Estimated by a model fitted to DFT

## Ni(001)–B-terminated NbB<sub>2</sub>(0001) interface
ML-estimated r²SCAN+rVV10 results
remark: this method has passed no lab check, and failed one on pairs that react
work of separation W<sub>sep</sub>: 4.96 J/m^2

## TiO2(110) (P4_2/mnm) on rhombohedral RbLaS2(10-14)
ML-estimated r²SCAN+rVV10 results
work of separation W<sub>sep</sub>: 0.58 J/m^2

## Zr<sub>3</sub>O(11-23) [R-3c] on an AgCl(110) [Fm-3m] substrate
ML-estimated r²SCAN+rVV10 results
remark: this method failed a lab check: work of separation
work of separation W<sub>sep</sub>: 2.3 J/m^2

## MgCu<sub>2</sub>(111) [Fd-3m] on a Lu(10-10) [P6<sub>3</sub>/mmc] substrate
ML-estimated r²SCAN+rVV10 results
work of separation W<sub>sep</sub>: 3.15 J/m^2

## CuMnAs(100) [P4/nmm] on a RbSmSe<sub>2</sub>(0001) [R-3m] substrate
ML-estimated r²SCAN+rVV10 results
remark: this method failed a lab check: work of separation
work of separation W<sub>sep</sub>: 0.29 J/m^2

## Im-3m Mo(110) on Fm-3m NbC(100)
ML-estimated r²SCAN+rVV10 results
work of separation W<sub>sep</sub>: 3.81 J/m^2

## V<sub>3</sub>B<sub>2</sub>(100) [P4/mbm] on a CoAl(100) [Pm-3m] substrate
ML-estimated r²SCAN+rVV10 results
work of separation W<sub>sep</sub>: 6.38 J/m^2

## YPt<sub>2</sub>(111) [Fd-3m] on a LaPt<sub>2</sub>(111) [Fd-3m] substrate
ML-estimated r²SCAN+rVV10 results
work of separation W<sub>sep</sub>: 3.76 J/m^2

## Fe(110) on SrO(001) (rock salt structure)
ML-estimated r²SCAN+rVV10 results
remark: this method failed a lab check: a work of adhesion's change between two substrates
work of separation W<sub>sep</sub>: 1.15 J/m^2

## Ba<sub>2</sub>SnO<sub>4</sub>(001) [I4/mmm] on an InN(10-10) [P6<sub>3</sub>mc] substrate
ML-estimated r²SCAN+rVV10 results
work of separation W<sub>sep</sub>: 0.82 J/m^2

## NdPO<sub>4</sub>(001) [P2<sub>1</sub>/c] on a HfS<sub>2</sub>(0001) [P-3m1] substrate
ML-estimated r²SCAN+rVV10 results
work of separation W<sub>sep</sub>: 0.31 J/m^2

## MnAl(001) [P4/mmm] on a Ni<sub>3</sub>Se<sub>2</sub>(10-11) [R32] substrate
ML-estimated r²SCAN+rVV10 results
work of separation W<sub>sep</sub>: 2.38 J/m^2